Predictions of a model fitted to DFT.

Calculations on GdMn12 (space group Imm2, no. 44) with ML-r²SCAN yield a plasma frequency ωp of 1.29 eV.
Calculations on Zn4Ag4Hg2Te2Pd3 (space group R3, no. 146) with ML-r2SCAN+rVV10 yield a plasma frequency ωp of 3.72 eV.
With ML-r²SCAN, we obtain for WTa2Co9 (space group R-3m, no. 166) a plasma frequency ωp of 2.53 eV.
With ML-r²SCAN, we obtain for Pd4H3 (space group Pm-3m, no. 221) a plasma frequency ωp of 5.60 eV.
With ML-r²SCAN, we obtain for Ba16Mg13Ga4 (space group Cmcm, no. 63) a plasma frequency ωp of 1.43 eV.
With ML-r²SCAN, we obtain for Hf2MnFe (space group P4/mmm, no. 123) a plasma frequency ωp of 4.50 eV.
Calculations on Si3Ge2Bi5Pt5 (space group Amm2, no. 38) with ML-r²SCAN yield a plasma frequency ωp of 3.72 eV.
Calculations on Zr4Zn36Ni9Pt3 (space group P4_2/mnm, no. 136) with ML-r²SCAN yield a plasma frequency ωp of 3.05 eV.
With ML-r2SCAN, from the Fermi surface, we obtain for YTi2Ni9 (space group P4/mmm) a directionally averaged Drude plasma energy of 2.78 eV.
Calculations on ordered InAs0.2P0.8 (space group P4/mmm, no. 123) with ML-r2SCAN+rVV10 yield a plasma frequency ωp of 4.67 eV.
With ML-r²SCAN, we obtain for NiPdGa2 (space group P4/mmm, no. 123) a plasma frequency ωp of 7.25 eV.
Calculations on Zr5CuPd4 (space group P4/mmm, no. 123) with ML-r²SCAN yield a plasma frequency ωp of 4.73 eV.